Surrogate-model predictions

wurtzite AlN (P63mc), nearest-neighbor pair of a Li atom at an interstitial site and interstitial Co by ML-predicted HSE06 (remark: shallow levels aren't counted) → thermodynamic charge transition level (0/-1) from the valence band 5.53 eV
2H-WSe2, manganese interstitial beside niobium on the tungsten site by estimated HSE06 (remark: shallow levels aren't counted) → transition level above valence band (+1/0) 1.24 eV
c-Si, 1NN complex of an extra Cu atom between lattice sites with one Se atom in place of a host Si atom by surrogate HSE06 (remark: shallow levels aren't counted) → energy of the +2/+1 transition above the valence band top 0.11 eV
wurtzite GaN, missing N atom beside F replacing a N atom by surrogate HSE06 (remark: shallow levels aren't counted) → transition level above valence band (+1/0) 2.98 eV
α-Al2O3 (R-3c), Lu on Al's site next to interstitial N by surrogate HSE06 (remark: shallow levels aren't counted) → transition level above valence band (+1/0) 2.79 eV
monoclinic ZrO2, Mg substituting for Zr next to Sn on the Zr sublattice by ML-predicted HSE06 (remark: shallow levels aren't counted) → -2/-4 charge-state transition energy above the VBM 4.45 eV
3C-SiC, Cl on the C sublattice in the first coordination shell of the Cl_C substitutional defect by ML-HSE06 (remark: shallow levels aren't counted) → +4/+3 level relative to the VBM 1.08 eV
zinc-blende ZnTe, vacancy left by a missing Zn atom and a single Mg atom replacing Zn on neighbouring sites by estimated HSE06 (remark: shallow levels aren't counted) → -1/-2 level, VBM-referenced 0.53 eV
bulk 2H-WS2, first-neighbour pair formed by interstitial Mn and one F atom in place of a host S atom by ML-predicted HSE06 (remark: shallow levels aren't counted) → ε(+2/+1) referenced to the valence band edge 0.28 eV
h-BN (P63/mmc), In_B-P_B complex by estimated HSE06 (remark: shallow levels aren't counted) → transition level for +2/+1 relative to the VBM 2.8 eV
rock-salt MgO, Mg-site La adjacent to vanadium at an interstitial site by estimated HSE (remark: shallow levels aren't counted) → transition level above valence band (+2/+1) 4.94 eV
wurtzite ZnO (P63mc), P occupying one O site adjacent to a vacancy left by a missing O atom by ML-estimated HSE06 (remark: shallow levels aren't counted) → transition level for +1/-1 relative to the VBM 2.1 eV
quartz (SiO2) (P3221), C atom occupying an O site paired with P on the O site by estimated HSE06 (remark: shallow levels aren't counted) → thermodynamic charge transition level (+1/0) from the valence band 3.53 eV
crystalline InGaZnO4, with Ga and Zn ordered in rows, Ge on Ga's site next to interstitial Cr by ML-predicted HSE06 (remark: shallow levels aren't counted) → transition level for +3/+2 relative to the VBM 1.61 eV
fluorite CaF2, nearest-neighbour pair of the Ni interstitial and one Si atom in place of a host Ca atom by ML-HSE06 (remark: shallow levels aren't counted) → transition level above valence band (+2/0) 6.39 eV
β-Ga2O3, C on Ga's site next to interstitial Cr by ML-predicted HSE06 (remark: shallow levels aren't counted) → transition level for +4/+3 relative to the VBM 1.09 eV
cubic Sc2O3, one Sc atom in place of a host O atom adjacent to substitutional Na on the Sc site by estimated HSE06 (remark: shallow levels aren't counted) → transition level above valence band (+1/-1) 4.11 eV
zinc-blende AlAs (F-43m), Se_As substitutional defect and C at an interstitial site on neighbouring sites by estimated HSE06 (remark: shallow levels aren't counted) → 0/-1 ionization level above the VBM 1.11 eV
Cu2O (Pn-3m), Ca on Cu's site next to F on O's site by ML-HSE06 (remark: shallow levels aren't counted) → ε(+1/0) referenced to the valence band edge 0.3 eV
diamond-cubic Ge (Fd-3m), interstitial Fe beside P at a Ge site by ML-predicted HSE06 (remark: shallow levels aren't counted) → +2/+1 level, VBM-referenced 0.14 eV
HfZrO4 (Pc), Ca on Hf's site next to Re on Zr's site, an ordered alloy by ML-predicted HSE06 (remark: shallow levels aren't counted) → +1/0 level, VBM-referenced 2.8 eV
ferroelectric orthorhombic HfO2, nearest-neighbor pair of a lithium atom at an interstitial site and calcium at a hafnium site by estimated HSE06 (remark: shallow levels aren't counted) → ε(+1/-1) − E_V 0.98 eV
hafnon, HfSiO4, first-neighbour pair formed by the Mn interstitial and Ti on the Hf sublattice by ML-predicted HSE06 (remark: shallow levels aren't counted) → transition level above valence band (+4/+3) 0.87 eV
zinc-blende ZnSe, one Mg atom in place of a host Zn atom directly beside an interstitial Mn atom by ML-HSE06 (remark: shallow levels aren't counted) → +1/0 level relative to the VBM 1.91 eV
bulk 2H-MoS2, substitutional Cl on the S site paired with a single F atom replacing S at nearest-neighbour distance by ML-estimated HSE06 (remark: shallow levels aren't counted) → 0/-1 ionization level above the VBM 1.39 eV
cubic In2O3, complex of germanium substituting for indium and substitutional nickel on the indium sublattice by ML-estimated HSE06 (remark: shallow levels aren't counted) → +1/0 charge-state transition energy above the VBM 0.96 eV
β-Si3N4, one Be atom in place of a host Si atom paired with one Te atom in place of a host N atom at nearest-neighbour distance by surrogate HSE06 (remark: shallow levels aren't counted) → 0/-1 charge-state transition energy above the VBM 1.84 eV
hexagonal La2O3 (P-3m1), Cl at a site normally held by O next to the Si_O substitutional defect by ML-estimated HSE06 (remark: shallow levels aren't counted) → ε(+7/+5) referenced to the valence band edge 2.21 eV
zircon, ZrSiO4, substitutional Ga on the Si site and the Mg-on-Si substitution on neighbouring sites by ML-estimated HSE06 (remark: shallow levels aren't counted) → ε(0/-1) referenced to the valence band edge 1.1 eV
bixbyite Y2O3, manganese atom occupying an yttrium site paired with a tin atom occupying an yttrium site by surrogate HSE06 (remark: shallow levels aren't counted) → thermodynamic 0/-2 level above the valence band 4.17 eV
rhombohedral LaAlO3, Be on La's site next to In on La's site by ML-HSE06 (remark: shallow levels aren't counted) → transition level above valence band (-1/-3) 5.16 eV
α-quartz GeO2, Si_Ge substitution next to a Mn_i interstitial by ML-predicted HSE06 (remark: shallow levels aren't counted) → position of the +1/0 level above the VBM 4.34 eV